{"compound": "InAlO₂", "space_group": "R3̄m", "method": "ML-r2SCAN, quasi-harmonic to first order", "r²SCAN orientation-averaged coefficient of linear thermal expansion at 300 K [10⁻⁶/K]": 8.5}
{"compound": "LaAgZnF6", "space_group": "P42nm", "method": "ML-r2SCAN, quasi-harmonic to first order", "r²SCAN orientation-averaged coefficient of linear thermal expansion at 300 K [10⁻⁶/K]": 10.8}
{"compound": "ZnSi₄O₉", "space_group": "Fmm2", "method": "ML-r2SCAN", "average linear thermal expansion coefficient at 300 K [10⁻⁶/K]": 3.6}
{"compound": "CsYW2O8", "space_group": "P-3m1", "method": "ML-r2SCAN, quasi-harmonic to first order", "r²SCAN orientation-averaged coefficient of linear thermal expansion at 300 K [10⁻⁶/K]": 10.0}
{"compound": "C11H16O6", "space_group": "P21", "method": "ML-r2SCAN, quasi-harmonic to first order", "r²SCAN orientation-averaged coefficient of linear thermal expansion at 300 K [10⁻⁶/K]": 24.3}
{"compound": "Ca₂P₃N₃O₇", "space_group": "Pmmn", "method": "ML-r2SCAN, quasi-harmonic to first order", "r²SCAN orientation-averaged coefficient of linear thermal expansion at 300 K [10⁻⁶/K]": 7.0}
{"compound": "CsZr4N5", "space_group": "P63/mmc", "method": "ML-r2SCAN", "average linear thermal expansion coefficient at 300 K [10⁻⁶/K]": 8.2}
{"compound": "CuN", "space_group": "Pnma", "method": "ML-r2SCAN, quasi-harmonic to first order", "r²SCAN orientation-averaged coefficient of linear thermal expansion at 300 K [10⁻⁶/K]": 10.9}